ML estimates for materials that may not exist (not first-principles results).

P₂MgSiTe₄ in Pmn2₁; ML-HSE06 with spin-orbit coupling; predicted bandgap: 0.9 eV
amorphous Si54Al37Sc9 oxynitride with 23% N; an ML model of a learned potential; ρ: 2.8 g/cm³
TaTlGe7S17 in Cccm, (010) surface; ML-r2SCAN+rVV10; surface energy: 0.1 J m-2
Fe3Ir on amorphous Al2O3 with 2 O/nm² between them; ML-DFT-r2SCAN (remark: a learned potential made the glass; this method failed a lab check); effective metal work function: 4.9 eV